Estimates, from a fitted model

Columns: ML-estimated static dielectric constant; ML-estimated Debye temperature [kelvins]; ML-estimated thermal conductivity [W/(m K)]; ML-estimated melting point [K]
Cd$_2$C is 19 291 17 963
LaIrO$_3$ is 16 346 5.4 2020
TiZnPr$_2$O$_6$ is 32 435 2.5 1975
PrInN$_2$ is 31 379 5.7 1823
Gd$_9$TiGa$_3$O$_{20}$ is 17 407 2.2 2121
Ni4Nb0.8Ta1.2O9 is 15 502 3.4 1954
TlGe$_{0.58}$W$_{1.42}$O$_6$ is 22 267 1.3 1134
Ca$_4$BiB$_3$O$_{10}$ is 15 434 1.7 1548